Estimates, from a fitted model

Columns: ML-estimated linear expansion coefficient [ppm/°C]; ML-estimated compression modulus [GPa]
SrAl2Si2O7.2S0.8, 5.6 80
Ti6SnS8, 13.5 80
NaSb0.9Au0.1F6, 23.2 15
cerium(IV) germanate (CeGeO4), 5.9 170
La2O5S2Sn2, 8.9 110
Gd2ZnO4, 9.1 120
Y4B5, 8.5 110
H0.8Sb0.2, 29.4 5.4
Ni2Ge, 14.7 180
Mn2BeTeS7, 12.7 31
LaN0.846O0.094, 10.8 110
V2Cd0.8Ba0.2O6, 7.8 71
Sr2NiN2, 17.1 70
LiEu0.11Sc0.89F4 (I41/a, No. 88), 11.7 74
NaZn2InSe4, 10.5 42
MgAg0.76Cu0.19S, 17.0 67
LaRh0.96Mg0.04O3, 9.1 170
V2CSe, 10.0 170
KY(WS4)2, 16.6 27
CsPd10 (Im-3, No. 204), 12.9 140
Ag4Pt, 14.7 140
Mo0.88V0.12, 5.9 250
Hf3TiS8, 13.3 40
B2GeSe6, 16.2 15